Estimated by a model fitted to DFT

ML-r²SCAN+rVV10 predicts that KF(100)/AlSb(100) has a work of separation of 0.51 J/m².
ML-r²SCAN+rVV10 predicts that TiTc(100)/SrAgP(10-14) (remark: this method failed a lab check: work of separation) has a work of separation of 2.64 J/m².
ML-r²SCAN+rVV10 gives Ni2In3(10-10)/AuZn(111) a work of separation of 2.4 J/m².
ML-r²SCAN+rVV10 gives TiH2(101)/InNbO4(010) (remark: this method failed a lab check: work of separation) a work of separation of 1.58 J/m².
ML-r²SCAN+rVV10 gives R-3m Ge4As2Te7(0001) on Fm-3m Cs2PbCl6(111) a work of separation of 0.24 J/m².
ML-r²SCAN+rVV10 predicts that HoRh(110)/AgGaTe2(101) (remark: this method failed a lab check: work of separation) has a work of separation of 1.78 J/m².
ML-r²SCAN+rVV10 predicts that LaZn5(0001)/Sr3V2O8(0001) (remark: this method failed a lab check: work of separation) has a work of separation of 1.02 J/m².
ML-r²SCAN+rVV10 gives Aea2 Si2CN4(100) on Fm-3m PbTe(100) a work of separation of 0.46 J/m².